Surrogate-model predictions

We ran ML-estimated r2SCAN+rVV10 on a film of hexagonal MoP(10-10) on cubic Xe(100) (remark: this method failed a lab check: work of separation) and found that its separation work is 0.2 J m⁻². When a film of cubic ZrN(100) on SiO2(001) [I-42d] is calculated with ML-estimated r2SCAN+rVV10 (remark: this method failed a lab check: work of separation), the separation work is 1.7 J m⁻². When a film of hexagonal YB2(10-11) on cubic TbHg(111) is calculated with ML-estimated r2SCAN+rVV10, the separation work is 2.4 J m⁻². When Fm-3m NdSe(100) on Imma BaAg2(011) is calculated with ML-estimated r2SCAN+rVV10, the separation work is 0.7 J m⁻².